Surrogate-model predictions (not simulated directly).

Re2Sn6C3N3O (#65) by ML-r²SCAN -> electronic density of states N(EF) with SO coupling 0.186 per eV per atom